Learned estimates of DFT results for possibly hypothetical materials (not simulated directly).

ML-r2SCAN+rVV10 with HSE06 band edges run on Pm-3m BaMoO3(111)/Pmc2_1 AlGaN2(010) [wurtzite (10-10)] Schottky contact (remark: this method failed a lab check) finished: electron barrier = 1.8 eV
ML-r2SCAN+rVV10 with HSE06 band edges run on Fm-3m LaSb(100)/R-3 ZnTiO3(0001) Schottky contact (remark: this method failed a lab check) finished: electron barrier = 0.9 eV
ML-r2SCAN+rVV10 with HSE06 band edges run on Fm-3m TaN(100)/P6_3/mmc MgMoN2(0001) Schottky contact (remark: this method failed a lab check) finished: electron barrier = 1.6 eV
ML-r2SCAN+rVV10 with HSE06 band edges run on P-6m2 NbN(10-10)/P6_3/mmc InGaO3(11-20) Schottky contact (remark: this method failed a lab check) finished: electron barrier = 0.3 eV
ML-r2SCAN+rVV10 with HSE06 band edges run on Fm-3m ErAs(100)/I4/mcm CsN3(100) Schottky contact (remark: this method failed a lab check; 4f levels left out) finished: electron barrier = 1.7 eV
ML-r2SCAN+rVV10 with HSE06 band edges run on Fm-3m NdSe(100)/I4_1/amd ZrSiO4(100) Schottky contact (remark: this method failed a lab check; 4f levels left out) finished: electron barrier = 1.0 eV
ML-r2SCAN+rVV10 with HSE06 band edges run on Fd-3m LuRh2(110)/Pnnm InS(101) Schottky contact (remark: this method failed a lab check) finished: electron barrier = 0.5 eV
ML-r2SCAN+rVV10 with HSE06 band edges run on Fm-3m TiC(100)/Cmc2_1 Bi2SiO5(100) Schottky contact, lattice match 3 (remark: this method failed a lab check) finished: electron barrier = 1.3 eV
ML-r2SCAN+rVV10 with HSE06 band edges run on I4/m Ti5Se4(100) on Fdd2 Au2O3(100) (remark: this method failed a lab check) finished: electron barrier = 1.1 eV
ML-r2SCAN+rVV10 with HSE06 band edges run on P-6m2 TaN(10-10)/Fm-3m Rb2Te(110) Schottky contact (remark: this method failed a lab check) finished: electron barrier = 1.4 eV
ML-r2SCAN+rVV10 with HSE06 band edges run on P4/mmm MnGa(101) on Cmc21 Si2N2O(100) (remark: this method failed a lab check) finished: electron barrier = 3.9 eV
ML-r2SCAN+rVV10 with HSE06 band edges run on P6_3/mmc Re(10-10)/Pnma LaGaO3(001) Schottky contact (remark: this method failed a lab check) finished: electron barrier = 1.9 eV
ML-r2SCAN+rVV10 with HSE06 band edges run on Fm-3m Cu(100)/C2/c LaNbO4(22-1) Schottky contact (remark: this method failed a lab check) finished: electron barrier = 1.3 eV
ML-r2SCAN+rVV10 with HSE06 band edges run on Pnma PdSi(011)/P6_3/mmc MoS2(0001) Schottky contact (remark: this method failed a lab check) finished: electron barrier = 0.5 eV
ML-r2SCAN+rVV10 with HSE06 band edges run on Cmcm YGe(001) on Pnnm PtO2(110) (remark: this method failed a lab check) finished: electron barrier = 0.8 eV
ML-r2SCAN+rVV10 with HSE06 band edges run on Pm-3m RuAl(110)/P2_1/m HfS3(001) Schottky contact (remark: this method failed a lab check) finished: electron barrier = 0.2 eV